Estimated by a model fitted to DFT

1. cubic SrZrO3(110)/SiO2(100) [P41212] stack: ML-estimated r²SCAN+rVV10 work of separation (WoS) 2.73 J m⁻²
2. half-Heusler YNiSb(110)/monoclinic SrBi2O4(100) stack: ML-estimated r²SCAN+rVV10 work of separation (WoS) 1.04 J m⁻²
3. P4/nmm InBi(102) on Fm-3m ZrO2(110): ML-estimated r²SCAN+rVV10 (remark: this method failed a lab check: work of separation) work of separation (WoS) 0.62 J m⁻²
4. bct In(101)/monoclinic MoO2(010) stack: ML-estimated r²SCAN+rVV10 work of separation (WoS) 0.86 J m⁻²
5. tetragonal Hf2Si(101)/cubic ThN(100) stack: ML-estimated r²SCAN+rVV10 work of separation (WoS) 2.26 J m⁻²
6. RuAl(110) on SrO(110) (rock salt structure): ML-estimated r²SCAN+rVV10 (remark: this method failed a lab check: a work of adhesion's change between two substrates) interfacial cleavage energy 1.46 J m⁻²
7. Fm-3m Fe3Al(100) on Pnma SrHfO3(010): ML-estimated r²SCAN+rVV10 (remark: this method failed a lab check: work of separation) work of separation (WoS) 2.03 J m⁻²
8. L12 ScRh3(110)/wurtz-stannite AgCd2GaS4(100) stack: ML-estimated r²SCAN+rVV10 (remark: this method failed a lab check: work of separation) work of separation (WoS) 2.29 J m⁻²
9. Fd-3m ScNi2(111) on Im-3m W(100): ML-estimated r²SCAN+rVV10 work of separation (WoS) 4.92 J m⁻²
10. B2 SmRh(111)/orthorhombic CaTi2O4(001) stack: ML-estimated r²SCAN+rVV10 work of separation (WoS) 2.41 J m⁻²
11. tetragonal SrMoO4(001)/NaCl-type KH(100) stack: ML-estimated r²SCAN+rVV10 work of separation (WoS) 0.52 J m⁻²
12. cubic Mo3Si(100)/cubic LaP(100) stack: ML-estimated r²SCAN+rVV10 (remark: this method failed a lab check: work of separation) work of separation (WoS) 2.05 J m⁻²
13. tetragonal TaO2(101)/rhombohedral PdCoO2(0001) stack: ML-estimated r²SCAN+rVV10 work of separation (WoS) 4.17 J m⁻²
14. L12 VRh3(111)/A15 Cr3Si(111) stack: ML-estimated r²SCAN+rVV10 work of separation (WoS) 5.03 J m⁻²
15. cubic ScS(100)/tetragonal PdHg(110) stack: ML-estimated r²SCAN+rVV10 work of separation (WoS) 1.36 J m⁻²
16. B1 MgO(100)/cubic CrN(100) stack: ML-estimated r²SCAN+rVV10 work of separation (WoS) 3.11 J m⁻²
17. Sr-ended SrZrO3(101) covered by Ag(001): ML-estimated r²SCAN+rVV10 (remark: this method failed a lab check: a work of adhesion's change between two substrates) interfacial cleavage energy 0.74 J m⁻²
18. LiF(110) covered by Li(110): ML-estimated r²SCAN+rVV10 (remark: this method failed a lab check: a work of adhesion's change between two substrates) interfacial cleavage energy 0.8 J m⁻²
19. tetragonal CuAu(001)/cubic LaSn3(100) stack: ML-estimated r²SCAN+rVV10 work of separation (WoS) 2.42 J m⁻²
20. tetragonal Nb5Ge3(110)/Chevrel-phase Mo3Te4(01-12) stack: ML-estimated r²SCAN+rVV10 work of separation (WoS) 1.96 J m⁻²
21. cubic BaMoO3(100)/orthorhombic Ca2Ge(001) stack: ML-estimated r²SCAN+rVV10 (remark: this method failed a lab check: work of separation) work of separation (WoS) 2.01 J m⁻²
22. orthorhombic Pd7Se4(110)/tetragonal MgSiAs2(110) stack: ML-estimated r²SCAN+rVV10 (remark: this method failed a lab check: work of separation) work of separation (WoS) 1.64 J m⁻²
23. BaWO4(001) covered by Hf(0001): ML-estimated r²SCAN+rVV10 (remark: this method failed a lab check: a work of adhesion's change between two substrates) interfacial cleavage energy 2.01 J m⁻²
24. monoclinic TaSb2(20-1)/trigonal MgI2(0001) stack: ML-estimated r²SCAN+rVV10 (remark: this method failed a lab check: work of separation) work of separation (WoS) 0.18 J m⁻²